Estimates for ideal, clean interfaces

- rhombohedral LiPb(01-12) covered by CrB-type NiB(010): surrogate r2SCAN+rVV10 W<sub>sep</sub> 1.77 J m⁻²
- c-BN(100) covered by monoclinic CoGe(001): surrogate r2SCAN+rVV10 (remark: this method failed a lab check: work of separation) W<sub>sep</sub> 3.02 J m⁻²
- rhombohedral CuInO<sub>2</sub>(01-12) covered by trigonal TiTe<sub>2</sub>(0001): surrogate r2SCAN+rVV10 (remark: this method failed a lab check: work of separation) W<sub>sep</sub> 0.54 J m⁻²
- hexagonal LiO(11-20) covered by fluorite-type NiSi<sub>2</sub>(110): surrogate r2SCAN+rVV10 (remark: this method failed a lab check: work of separation) W<sub>sep</sub> 1.05 J m⁻²